Machine-learning estimates, not calculations

## ZnS, Ga_int^+1, zinc-blende
ML-predicted HSE06 results
migration enthalpy: 0.97 eV

## rhombohedral LaAlO3, W on interstitial sites carrying total charge +6
estimated r2SCAN results
migration energy: 3.33 eV

## rutile GeO2, Pd_int(0)
surrogate r2SCAN results
migration barrier: 0.39 eV

## Al2O3 in C2/m, interstitial tellurium diffusion, θ-phase, charge -2
ML-estimated r2SCAN results
rate-limiting migration barrier: 1.23 eV

## HfZrO4, P in interstitial configuration, q = +1, ordered ferroelectric
ML-predicted r2SCAN results
rate-limiting migration barrier: 1 eV

## SiGe in F-43m, migration of interstitial Mn, ordered zinc-blende, charge -1
ML-predicted HSE06 results
diffusion barrier: 0.73 eV

## Sc2O3, -1 state of the interstitial B atom, bixbyite
ML-estimated r2SCAN results
hopping barrier for long-range diffusion: 1.79 eV

## In2O3, Si_O–V_O pair with charge 0, bixbyite
ML-estimated r2SCAN results
kinetic barrier to long-range diffusion: 2.52 eV

## BeO in P63mc, vacancy-mediated Nb_Be (V_Be partner) in charge state -2, wurtzite
ML-r2SCAN results
migration energy: 2.47 eV

## Au, O substituting Au and migrating via a Au vacancy, fcc
ML-r2SCAN results
migration energy: 0.19 eV

## ZnTe in F-43m, C(i) in charge state +2, zinc-blende
ML-estimated r2SCAN results
rate-limiting migration barrier: 0.7 eV

## GaN in P63mc, F on N moving with a neighbouring V_N, q = +1, wurtzite
ML-r2SCAN results
rate-limiting migration barrier: 3.97 eV